ML-r²SCAN with HSE06's shift gives glassy yttrium-antimony-tellurium-selenium (13 at.% Y, 22 at.% Sb, 52 at.% Te and 13 at.% Se) (remark: a learned potential made the glass; this method failed a lab check) an estimated optical band gap (Tauc) of 0.9 eV.
ML-r²SCAN with HSE06's shift predicts that glassy germanium-tellurium-sulfur (2 at.% Ge, 72 at.% Te and 26 at.% S) (remark: a learned potential made the glass; this method failed a lab check) has an estimated optical band gap (Tauc) of 0.6 eV.
ML-r²SCAN with HSE06's shift predicts that glassy silicon-tellurium-selenium (5 at.% Si, 53 at.% Te and 42 at.% Se) (remark: a learned potential made the glass; this method failed a lab check) has an estimated optical band gap (Tauc) of 0.7 eV.
ML-r²SCAN with HSE06's shift gives amorphous Sn59Pb26Hf12In3 oxide (remark: a learned potential made the glass; this method failed a lab check) an estimated optical band gap (Tauc) of 2.9 eV.